crystal & space group & system & theory & remark & transition level ε(-/0) measured down from the CBM [eV] \\
\hline
SrO & Fm$\bar{3}$m, cubic & point defect $\mathrm{As_{O}}$ & ML-DFT-HSE06 & further charges may be stable & 1.95 \\
MgIn2GeAs4 & I-42m & Mg on In's site & ML-r2SCAN+rVV10 with HSE06 band edges & further charges may be stable & 0.94 \\
Sr7GeN6 & Pbcn & Ga on Ge's site & ML-r2SCAN with HSE06 band edges & further charges may be stable & 1.60 \\
ZnGa$_{2}$Te$_{4}$ & I$\bar{4}$, tetragonal & vanadium on the Zn site & ML-DFT-HSE06 & further charges may be stable & 0.13 \\
BeSn2 & Pna21 & Cr on Sn's site & ML-r2SCAN with HSE06 band edges & further charges may be stable & 0.59 \\
NaCuCdGeSb$_{4}$ & I$\bar{4}$, tetragonal & point defect $\mathrm{Na_{Cd}}$ & ML-r2SCAN+rVV10 with HSE06 band edges & further charges may be stable & 0.54 \\
Mg2CdTe3 & Cc & Cd on Te's site & ML-r2SCAN+rVV10 with HSE06 band edges & further charges may be stable & 0.46 \\
TiO$_{2}$ & P4$_{2}$/mnm, tetragonal & point defect $\mathrm{Ga_{Ti}}$ & ML-r2SCAN with HSE06 band edges & further charges may be stable & 3.11 \\
Cu$_{4}$SiP$_{8}$ & I4$_{1}$/a, tetragonal & point defect $\mathrm{Se_{P}}$ & ML-r2SCAN with HSE06 band edges & further charges may be stable & 0.39 \\
In4Sn3O12 & P1 & Cr on Sn's site & ML-r2SCAN with HSE06 band edges & further charges may be stable & 0.62 \\
MgSc4O7 & C2/c & N on O's site & ML-r2SCAN with HSE06 band edges & further charges may be stable & 3.63 \\
Ba3(AsO4)2 & R-3m & C on As's site & ML-DD-RSH-CAM & further charges may be stable & 5.14 \\
Cu$_{2}$CdGeS$_{4}$ & I$\bar{4}$, tetragonal & point defect $\mathrm{Cu_{Cd}}$ & ML-DD-RSH-CAM & further charges may be stable & 1.52 \\
SrAgAsO$_{4}$ & Cmcm, orthorhombic & point defect $\mathrm{N_{O}}$ & ML-r2SCAN with HSE06 band edges & further charges may be stable & 1.56 \\
BiCuPdSe3 & P212121 & Cu vacancy & ML-DD-RSH-CAM & further charges may be stable & 1.02 \\
ZnSe & P6$_{3}$mc, hexagonal & point defect $\mathrm{Li_{Zn}}$ & ML-r2SCAN with HSE06 band edges & further charges may be stable & 2.38 \\
wadeite (K$_{2}$ZrSi$_{3}$O$_{9}$) & - & point defect $\mathrm{N_{O}}$ & ML-DD-RSH-CAM & further charges may be stable & 4.61 \\
SrS$_{3}$ & Aea2, orthorhombic & point defect $\mathrm{Sb_{S}}$ & ML-DFT-HSE06 & further charges may be stable & 1.02 \\
ScN & F-43m & interstitial N & ML-r2SCAN with HSE06 band edges & further charges may be stable & 1.70 \\
CdAgScS$_{3}$ & P2$_{1}$/m, monoclinic & point defect $\mathrm{Ag_{Cd}}$ & ML-DFT-HSE06 & further charges may be stable & 1.88 \\
Fe4B6O15 & R3 & interstitial B & ML-DFT-HSE06 & further charges may be stable & 0.72 \\
Li$_{2}$W$_{2}$O$_{7}$ & P$\bar{1}$, triclinic & vanadium on the W site & ML-r2SCAN with HSE06 band edges & further charges may be stable & 3.29 \\
Ag2InAlSe4 & I-4 & Sn on In's site & ML-r2SCAN+rVV10 with HSE06 band edges & further charges may be stable & 0.04 \\
CdCN$_{2}$ & R$\bar{3}$m, rhombohedral & point defect $\mathrm{Li_{Cd}}$ & ML-r2SCAN with HSE06 band edges & further charges may be stable & 3.45 \\